Estimates, from a fitted model

For each compound: ML-estimated band gap [eV]; ML-estimated atomic volume [Å³]; ML-estimated heat of formation [eV/at.]
tetragonal AuInO1.6Se0.4 (I-42d, No. 122) | 1.16, 16.2, -0.96
InAlHg5Te8 | 0.73, 33, -0.29
In2GeSe3 | 1.27, 26, -0.49
BaZn1.4Cd0.6P2 | 1.08, 23, -0.76
K2SiTe3 | 1.79, 37, -0.79
ZrCa3AsBrN2 | 1.66, 20, -1.61
ReSrH9 | 3.73, 9.7, -0.22
PdSe1.92S0.08 | 0.62, 21, -0.27
cubic NdNaCs2Br6 (Fm-3m, No. 225) | 5.18, 37, -2.17
Si0.03Ge0.97Se | 1.21, 23, -0.28
orthorhombic GaLaSr2Te5 (Cmc21, No. 36) | 1.20, 34, -1.45
cubic Fe1.97Cu0.03O3 (Ia-3, No. 206) | 2.18, 10.2, -1.69
tetragonal PtNa2Ge2S6 (I4/mcm, No. 140) | 2.11, 23, -0.73
orthorhombic NbAg3Se2S2 (Cmm2, No. 35) | 2.12, 26, -0.49
ZnIn2O6 | 3.21, 11.7, -1.35
NdLiSe2 | 2.43, 24, -1.89
CaGeInS4Ag | 2.07, 22, -0.93
tetragonal Rb0.98Re0.02TcO4 (I41/a, No. 88) | 3.61, 18.6, -1.76
CdNdKTe3 | 1.78, 35, -1.20
AgCd3SbTe6 | 0.69, 32, -0.30
VEuLi2S4 | 1.74, 19.9, -1.60
CaZrS2.6O0.4 (Pnma) | 2.34, 20, -2.24
Ag18In2As3S15Br9 | 1.76, 24, -0.33
Cs2Mg0.2Zn2.8S4 | 3.86, 26, -1.24